Estimates from a network trained on simulations for real and hypothetical materials (not calculations):

orthorhombic TlAlBr4 in Pnna by ML-r2SCAN+U+rVV10 and HSE06 => static k value 9.7
SiO2–Be3Pt interface by ML-r2SCAN meta-GGA (remark: a learned potential made the glass) => unrelaxed work of separation 2.13 J m-2